Calculated results with some random noise added

1. wurtzite gallium mononitride, complex of Sc substituting for Ga and the Ga self-interstitial: approximate HSE06 (remark: the host may rearrange around Sc_Ga–Ga_i(0)) E_bind (neutral pair from neutral constituents, positive means attraction) 0.12 eV
2. HfSiO4 (I41/amd), Ti on Hf's site next to a vacancy of Hf: approximate HSE06 E_bind (neutral pair from neutral constituents, positive means attraction) 0.79 eV
3. MgO (magnesium monoxide) (Fm-3m), complex of a Mg vacancy and a Mg vacancy: approximate HSE06 E_bind (V(Mg)²⁻ + V(Mg)¹⁻ → (V(Mg)–V(Mg))³⁻, positive means attraction) -0.65 eV
4. alpha-quartz SiO2 (P3221), Ga on Si's site next to Ga on Si's site: approximate HSE06 E_bind (Ga(Si)¹⁻ + Ga(Si)⁰ → (Ga(Si)–Ga(Si))¹⁻, positive means attraction) 0.6 eV
5. monoclinic HfO2 (P21/c), C on O's site next to Si on Hf's site: approximate HSE06 E_bind (Fermi level in the middle of the gap, positive means attraction) 2.98 eV
6. α-Al2O3 (R-3c), Mg on Al's site next to Zn on Al's site: approximate HSE06 E_bind (neutral pair from neutral constituents, positive means attraction) -0.22 eV
7. ordered Hf₀.₅Zr₀.₅O₂ (Pc), complex of Sc substituting for Hf and Sc substituting for Hf, alloy in an ordered configuration: approximate HSE06 (remark: the host may rearrange around Sc_Hf–Sc_Hf(+1); the host may rearrange around Sc_Hf(+1)) E_bind (Sc(Hf)⁰ + Sc(Hf)¹⁺ → (Sc(Hf)–Sc(Hf))¹⁺, positive means attraction) 0.98 eV
8. C-type yttrium(III) oxide, complex of Ca substituting for Y and F substituting for O: approximate HSE06 E_bind (Ca(Y)⁰ + F(O)¹⁺ → (Ca(Y)–F(O))¹⁺, positive means attraction) 0.39 eV